{"formula": "TiSc₂Na₃Te₆", "sg": "C2/m", "case": "neutral vacant Sc site, Sc-rich", "xc": "ML-r2SCAN meta-GGA", "formation energy [eV]": 4.08}
{"formula": "Zn₂SiTe₄", "sg": "I4̄2m", "xc": "ML-r2SCAN meta-GGA", "hole mass [m_e]": 0.55}